{"compound": "rhombohedral GaAl7O12", "space_group": "#148", "system": "(11-20) face", "method": "ML-r²SCAN", "filled surface states above valence top [eV]": 0.90}
{"compound": "rhombohedral Sc6IrO12", "space_group": "#148", "system": "(11-20) face", "method": "ML-r²SCAN", "filled surface states above valence top [eV]": 0.189}
{"compound": "monoclinic BiSBr", "space_group": "#14", "system": "(010) face", "method": "ML-r2SCAN+rVV10", "filled surface states above valence top [eV]": 0.146}
{"compound": "rhombohedral SeO3", "space_group": "#167", "system": "(11-20) face", "method": "ML-r²SCAN", "filled surface states above valence top [eV]": 0.57}
{"compound": "rhombohedral Li2TaNbO6", "space_group": "#146", "system": "(11-20) face", "method": "ML-r²SCAN", "filled surface states above valence top [eV]": 0.288}
{"compound": "BaGeTeO6", "space_group": "P312", "system": "(0001) surface", "method": "ML-r²SCAN", "filled surface states above valence top [eV]": 0.203}
{"compound": "NaBa2GaS4", "space_group": "P21/m", "system": "(10-4) surface", "method": "ML-r2SCAN+rVV10", "filled surface states above valence top [eV]": 0.153}
{"compound": "orthorhombic SrGd2O4", "space_group": "#62", "system": "(100) face", "method": "ML-r²SCAN", "filled surface states above valence top [eV]": 0.192}
{"compound": "monoclinic C12H8Ag2Pd4", "space_group": "#15", "system": "(100) face", "method": "ML-r2SCAN+rVV10", "filled surface states above valence top [eV]": 0.241}
{"compound": "orthorhombic PbLa2O4", "space_group": "#40", "system": "(100) face", "method": "ML-r²SCAN", "filled surface states above valence top [eV]": 0.173}
{"compound": "layered perovskite Rb2MnF4", "system": "(001) face", "method": "ML-r2SCAN+U", "filled surface states above valence top [eV]": 0.123}
{"compound": "orthorhombic Ra2Fe3P3Se2", "space_group": "#55", "system": "(010) face", "method": "ML-r²SCAN", "filled surface states above valence top [eV]": 0.176}